A fitted model's guesses for possibly hypothetical materials.

ML-r2SCAN+U shifted to the HSE06 gap predicts that YMn4O(BO3)3 (Cm) has an E_onset (direct absorption, α = 1/μm) of 4.82 eV.
ML-r2SCAN shifted to the HSE06 gap + spin-orbit coupling predicts that CaI2 (calcium diiodide) (Pnma) has an E_onset (direct absorption, α = 1/μm) of 4.76 eV.
ML-r2SCAN shifted to the HSE06 gap + spin-orbit coupling gives NaTl(AlF4)2 (P-3) an E_onset (direct absorption, α = 1/μm) of 6.64 eV.
ML-r2SCAN shifted to the HSE06 gap gives ordered K1.5Rb0.5HfS3 (C2/m) an E_onset (direct absorption, α = 1/μm) of 3.49 eV.
ML-r2SCAN+rVV10 shifted to the HSE06 gap predicts that Si2O(BO3)2 (Cm) has an E_onset (direct absorption, α = 1/μm) of 8.42 eV.
ML-r2SCAN+rVV10 shifted to the HSE06 gap predicts that ordered Cs1.5K1.5PuGe2Se4S4 (P2_1/c) has an E_onset (direct absorption, α = 1/μm) of 2.16 eV.
ML-r2SCAN+U shifted to the HSE06 gap gives Rb4BaMn3F12 (Im-3m) an E_onset (direct absorption, α = 1/μm) of 6.15 eV.
ML-r2SCAN shifted to the HSE06 gap predicts that NaCrHI3O10 (P-1) has an E_onset (direct absorption, α = 1/μm) of 4.49 eV.
ML-r2SCAN+U shifted to the HSE06 gap predicts that ScMoO4 (Fmm2) has an E_onset (direct absorption, α = 1/μm) of 1.79 eV.
ML-r2SCAN+rVV10 shifted to the HSE06 gap predicts that Sr5OTe4 (I4) has an E_onset (direct absorption, α = 1/μm) of 3.04 eV.
ML-r2SCAN shifted to the HSE06 gap gives GdTiTaO6 (gadolinium titanium tantalate) (Pnc2) an E_onset (direct absorption, α = 1/μm) of 5.05 eV.
ML-r2SCAN+U shifted to the HSE06 gap gives Ca5Cr4WO15 (C2/m) an E_onset (direct absorption, α = 1/μm) of 1.56 eV.
ML-r2SCAN+rVV10 shifted to the HSE06 gap gives C13H10EuO5 (P-1) an E_onset (direct absorption, α = 1/μm) of 2.14 eV.
ML-r2SCAN+rVV10 shifted to the HSE06 gap predicts that AgNpCl6 (C2/m) has an E_onset (direct absorption, α = 1/μm) of 1.51 eV.
ML-r2SCAN shifted to the HSE06 gap predicts that LiSbF6 (lithium antimony hexafluoride) (R-3) has an E_onset (direct absorption, α = 1/μm) of 8.06 eV.
ML-r2SCAN shifted to the HSE06 gap gives SrSc2O4 (strontium scandate) (Fd-3m) an E_onset (direct absorption, α = 1/μm) of 5.61 eV.
ML-r2SCAN shifted to the HSE06 gap predicts that AsBrF2 (Pca21) has an E_onset (direct absorption, α = 1/μm) of 5.31 eV.
ML-r2SCAN shifted to the HSE06 gap predicts that K3AmBi2O6 (P-3m1) has an E_onset (direct absorption, α = 1/μm) of 2.93 eV.
ML-r2SCAN+rVV10 shifted to the HSE06 gap predicts that Cs2Pb2US6 (C2/m) has an E_onset (direct absorption, α = 1/μm) of 2.43 eV.
ML-r2SCAN shifted to the HSE06 gap predicts that ErOF (R-3m) has an E_onset (direct absorption, α = 1/μm) of 7.10 eV.
ML-r2SCAN shifted to the HSE06 gap predicts that Rb2TbAlSi4O12 (C2/c) has an E_onset (direct absorption, α = 1/μm) of 7.14 eV.
ML-r2SCAN shifted to the HSE06 gap gives La2Zn3Ag3BiF18 (P-31c) an E_onset (direct absorption, α = 1/μm) of 5.29 eV.
ML-r2SCAN+U shifted to the HSE06 gap predicts that Mg3Cd3MnO8 (R-3m) has an E_onset (direct absorption, α = 1/μm) of 3.59 eV.
ML-r2SCAN+rVV10 shifted to the HSE06 gap predicts that ordered Cs0.4Na0.6NbTe2 (P-1) has an E_onset (direct absorption, α = 1/μm) of 0.99 eV.
ML-r2SCAN+U shifted to the HSE06 gap predicts that LaUBr6 (P-6) has an E_onset (direct absorption, α = 1/μm) of 3.02 eV.
ML-r2SCAN shifted to the HSE06 gap gives W5Se4S6 (R3m) an E_onset (direct absorption, α = 1/μm) of 1.97 eV.
ML-r2SCAN shifted to the HSE06 gap gives Na2V3PoS6 (P-62m) an E_onset (direct absorption, α = 1/μm) of 1.17 eV.
ML-r2SCAN shifted to the HSE06 gap + spin-orbit coupling gives Rb2AlSe2 (Immm) an E_onset (direct absorption, α = 1/μm) of 2.15 eV.
ML-r2SCAN+rVV10 shifted to the HSE06 gap gives Hf(BH4)4 (P4_12_12) an E_onset (direct absorption, α = 1/μm) of 6.26 eV.
ML-r2SCAN+rVV10 shifted to the HSE06 gap gives SrCaPb2Cl8 (Pc) an E_onset (direct absorption, α = 1/μm) of 5.04 eV.
ML-r2SCAN shifted to the HSE06 gap predicts that Y4AgSeO9 (P2_1/m) has an E_onset (direct absorption, α = 1/μm) of 1.86 eV.
ML-r2SCAN+rVV10 shifted to the HSE06 gap gives Ba10H17N3O4 (C2/m) an E_onset (direct absorption, α = 1/μm) of 3.80 eV.